4H-SiC(000-1) covered by V3Si by ML-r2SCAN meta-GGA => interfacial energy σ 1.97 J m-2
In2AsP(001) covered by HfSi by ML-r2SCAN meta-GGA => interfacial energy σ 0.62 J m-2
N-terminated diamond(100) covered by Pd2Si by ML-r2SCAN meta-GGA => interfacial energy σ 3.90 J m-2
ZnTe(001) covered by ScAs by ML-r2SCAN meta-GGA => interfacial energy σ 0.49 J m-2